# A fitted model's guesses for materials that may not exist (not simulated directly)

amorphous Zr60Co21Si13Fe6 oxide was studied in ML-r2SCAN with HSE06's shift (remark: a learned potential made the glass; this method failed a lab check), where its predicted Tauc gap equals 4.44 eV.